Estimates, from a fitted model

# ML-estimated indentation hardness [gigapascals]; ML-estimated total thermal conductivity [W/(m K)]; ML-estimated volume per atom [Å³]; ML-estimated formation enthalpy [eV/atom]
MgGeP2 is 8 21.5 21.9 -0.41
Ta0.06V0.94C is 31 30.7 9.41 -0.56
PtC is 7.9 25.4 11.67 0.29
RbPr2AsLi7 is 1.0 8.9 28.4 -0.27
TaNbVCrW is 6.4 35.1 15.65 -0.05
V0.95Zr0.05B2 is 26 74 8.00 -0.73
Cu0.86Co0.11La0.99I0.765P0.255O5 is 4.7 1.51 14.45 -2.0
SmB2Si2 is 10 37.4 14.05 -0.55
Re0.05Ta0.95 is 2.6 34.2 17.89 -0.05
Al9Co10Cu (Pm-3m) is 5.7 47.0 11.83 -0.49
Zr2GeC is 4.6 25.8 16.06 -1.0
TiRuOsLa is 6.0 14.1 18.72 -0.40
DyRe2 is 8 12.7 18.49 -0.22
AlAsW is 6.2 10.8 15.57 -0.27
LaCoRh3 is 3.9 16.4 16.71 -0.39
Tl2Se3F20 is 1.0 0.76 15.80 -1.7